Estimated by a model fitted to DFT

tetragonal Ta2Ni(101)/B35 CoSn(20-21) junction / ML-predicted r²SCAN+rVV10 / separation work: 3.97 J m-2
Co(0001)/Bi2O3(−101) / ML-predicted r²SCAN+rVV10 (remark: this method failed a lab check: a work of adhesion's change between two substrates) / ideal work of separation (W_sep): 1.16 J m-2
tetragonal TiAl(001)/tetragonal BaMoO4(101) junction / ML-predicted r²SCAN+rVV10 (remark: this method failed a lab check: work of separation) / separation work: 1.84 J m-2
face-centered cubic Rh(111)/tetragonal Ba2ZnN2(001) junction / ML-predicted r²SCAN+rVV10 (remark: this method failed a lab check: work of separation) / separation work: 1.39 J m-2
rhombohedral CuInO2(01-12)/cubic ScPdSb(110) junction / ML-predicted r²SCAN+rVV10 / separation work: 2.02 J m-2
monoclinic NbTe2(10-1)/rhombohedral AgScO2(01-12) junction / ML-predicted r²SCAN+rVV10 (remark: this method failed a lab check: work of separation) / separation work: 0.31 J m-2
cubic SrMg(111)/cubic TiCoSb(110) junction / ML-predicted r²SCAN+rVV10 (remark: this method failed a lab check: work of separation) / separation work: 1.92 J m-2
hexagonal Mg(10-11)/α-Ta(100) junction / ML-predicted r²SCAN+rVV10 / separation work: 2.4 J m-2
rhombohedral Sr2NBr(10-14)/trirutile MgSb2O6(101) junction / ML-predicted r²SCAN+rVV10 / separation work: 1.45 J m-2
monoclinic Ba2ZnO3(001)/tetragonal PrOCl(001) junction / ML-predicted r²SCAN+rVV10 / separation work: 0.54 J m-2
cubic HfB12(111)/cubic CsH(100) junction / ML-predicted r²SCAN+rVV10 (remark: this method failed a lab check: work of separation) / separation work: 0.57 J m-2
cubic GaP(110)/tetragonal Cu2ZnSnSe4(001) junction / ML-predicted r²SCAN+rVV10 / separation work: 0.77 J m-2